Approximate values from a learned model for materials that may not exist:

| Formula | Space group | Case | Theory | Remark | Result |
|---|---|---|---|---|---|
| melt-quenched amorphous La₀.₅₆W₀.₄₄O₂.₁₆ | - | - | ML-r²SCAN+rVV10 | a learned potential made the glass | mean cation coordination number 6.37 |
| Fe₂RuO₇ | P2₁/c | - | ML-r²SCAN+rVV10 | - | ferromagnetic stabilization energy relative to the lowest competing magnetic order -142 meV per magnetic atom |
| LiP₃H₂ | Pc | - | ML-r²SCAN + SOC | - | conduction-band spin-splitting coefficient α 0.0867 eV Å |
| Mg₄CuAu₂Zn | R3̄m | - | ML-r2SCAN | - | DOS at EF 0.265 per eV per atom |
| Ag2BeSiS4 | I-4 | (121) surface, from the bulk band edges | ML-r2SCAN | - | electron affinity (EA) 3.66 eV |
| CsBiS₂ | C2/c | - | ML-r2SCAN | - | refr. index 2.19 |
| titanium nitride (001) in contact with copper aluminum oxide (011̄2) | - | - | ML-r²SCAN+rVV10 | - | metal–substrate distance 2.08 Å |
| In3SiBi2 | Pmc21 | - | ML-r²SCAN+rVV10 | - | DOS at EF 0.349 per eV per atom |